Estimates for ideal, clean interfaces

With estimated r²SCAN+rVV10, we obtain for the β-MoTe$_{2}$(001)/Ho(10-10) interface a W$_{sep}$ of 1.7 J m⁻².